Estimates from a network trained on simulations for real and hypothetical materials (not calculations)

We ran ML-r2SCAN on Cs2Hf2Sb3 (I-4, tetragonal) and found that its modulus of elasticity in shear is 7.6 GPa.
We ran ML-r²SCAN+rVV10 on a learned potential's paths on Bi migration by the vacancy mechanism in Bi2Se3 (R-3m) (charge: 3, path: the easiest) and found that its barrier height for migration is 1.29 eV.
When Ti5Fe2AlC5 (P4/mmm, tetragonal) is calculated with ML-PBEsol, the predicted band gap is 0.00 eV.
We ran ML-r²SCAN on a learned potential's paths on Ag migration by the interstitial mechanism in YAg2B (P6222) (path: the easiest) and found that its barrier height for migration is 0.04 eV.
We ran ML-r²SCAN with HSE06's shift on amorphous Ge16Sb14As11Te59 (remark: a learned potential made the glass; this method failed a lab check) and found that its predicted Tauc gap is 0.62 eV.
When CaMg2Al2N4 (Cm, monoclinic) is calculated with ML-r2SCAN (remark: without LO-TO splitting), the highest Γ-point phonon frequency is 785 cm^-1.
When Te2S2O3 (R3m) is calculated with ML-r²SCAN+rVV10, the enthalpy of formation is -0.60 eV atom⁻¹.
When monolayer SnO on CoSi2(111) is calculated with ML-r²SCAN+rVV10, the Wad (unrelaxed) is 1.21 J/m^2.
We ran ML-r2SCAN on Cu13Be3Ge2 (P-6m2) and found that its Drude plasma frequency is 6.04 eV.
When AgIrF5 (C2/c, monoclinic) is calculated with ML-r2SCAN, the hole effective mass is 4.0 m_e.
We ran ML-r2SCAN on Gd2MgHfO6 (Ibca) (temperature: 300) and found that its κL (avg., isotopically pure, 300 K, r2SCAN-BTE) is 4.5 W/mK.
When a RhSn2/AlGaN2(000-1) stack is calculated with ML-r²SCAN with HSE06 band edges (remark: this method failed a lab check), the ΦBn is 2.63 eV.